Within ML-r2SCAN+rVV10 with HSE06 band edges, the tetragonal BaSrTi2O6(100) [perovskite (110)]/cubic InAs(110) interface, coincidence cell 2 is found to have a ΔEv (BaSrTi2O6 relative to InAs) of -2.94 eV. Fm-3m NaCl(110) on Fdd2 Sr3As4(010) was studied in ML-r2SCAN+rVV10 with HSE06 band edges, where its ΔEv (NaCl relative to Sr3As4) equals -4.30 eV.